A fitted model's guesses for known or invented materials:

[ML-DFT-r2SCAN] HfTe3O (Pm-3m), (110) surface: work function = 4.8 eV